Rough figures, taken from calculations and perturbed at random

{"compound": "ordered Hf0.5Zr0.5O2", "space_group": "Pc, no. 7", "system": "Sc atom occupying a Hf lattice site paired with a Ta atom occupying a Hf lattice site, atomically ordered alloy", "method": "approximate hybrid DFT (HSE06)", "remark": "some electrons of Sc_Hf–Ta_Hf(-4) may be the host's own", "transition level (1-/4-) above E_v [eV]": 5.18}
{"compound": "monoclinic HfO2", "space_group": "P21/c, no. 14", "system": "Sr atom occupying a Hf lattice site paired with interstitial Li", "method": "approximate hybrid DFT (HSE06)", "remark": "at or just beyond a band edge in HSE06", "double acceptor level (1-/2-) above E_v [eV]": 5.61}
{"compound": "4H-SiC", "space_group": "P63mc", "system": "Be on Si's site next to Mg on Si's site", "method": "approximate hybrid DFT (HSE06)", "double acceptor level (1-/2-) above E_v [eV]": 1.09}
{"compound": "monoclinic ZrO2", "space_group": "P21/c, no. 14", "system": "Ga atom occupying a Zr lattice site", "method": "approximate hybrid DFT (HSE06)", "remark": "the host may rearrange around Ga_Zr(+1); the host may rearrange around Ga_Zr(+2)", "double donor level (2+/1+) above E_v [eV]": 0.39}
{"compound": "tetragonal SrTiO3", "space_group": "I4/mcm, no. 140", "system": "Al atom occupying a Ti lattice site paired with a Na atom occupying a Sr lattice site", "method": "approximate hybrid DFT (HSE06)", "remark": "sensitive to the host's soft mode; the perfect host can distort, which the reference lacks; the host may rearrange around Al_Ti–Na_Sr(0)", "transition level (0/2-) above E_v [eV]": 1.22}
{"compound": "alpha-Al2O3", "space_group": "R-3c, no. 167", "system": "Cl atom occupying an O lattice site paired with an O self-interstitial", "method": "approximate hybrid DFT (HSE06)", "transition level (1+/1-) above E_v [eV]": 4.07}
{"compound": "diamond cubic Si", "space_group": "Fd-3m", "system": "C on Si's site next to In on Si's site", "method": "approximate hybrid DFT (HSE06)", "acceptor level (0/1-) above E_v [eV]": -0.05}
{"compound": "MgO", "system": "Li atom occupying a Mg lattice site paired with interstitial H", "method": "approximate hybrid DFT (HSE06)", "transition level (0/2-) above E_v [eV]": 5.31}
{"compound": "wurtzite AlN", "space_group": "P63mc", "system": "Be on Al's site next to Be on Al's site", "method": "approximate hybrid DFT (HSE06)", "double acceptor level (1-/2-) above E_v [eV]": 2.01}
{"compound": "wurtzite GaN", "space_group": "P63mc", "system": "As on N's site next to C on N's site", "method": "approximate hybrid DFT (HSE06)", "triple donor level (3+/2+) above E_v [eV]": -0.33}
{"compound": "GaP", "system": "P vacancy paired with interstitial H", "method": "approximate hybrid DFT (HSE06)", "remark": "v_P–H_i can rearrange into a lower defect", "transition level (2+/0) above E_v [eV]": 0.69}
{"compound": "InGaZnO4", "space_group": "P2/m", "system": "N on O's site next to a vacancy of O, an ordered alloy", "method": "approximate hybrid DFT (HSE06)", "remark": "N_O–v_O(+6) may not be converged; the host may rearrange around N_O–v_O(+4); N_O–v_O(+4) may not be converged", "transition level (6+/4+) above E_v [eV]": 0.65}